Within ML-r²SCAN, the (010) surface of Zr4Mn2Re3Si7 (Cm) is found to have a work function φ of 4.24 eV.
Within ML-r²SCAN+U, BaSrTiF6 (C2/m) is found to have a formation energy per atom of -3.87 eV atom⁻¹.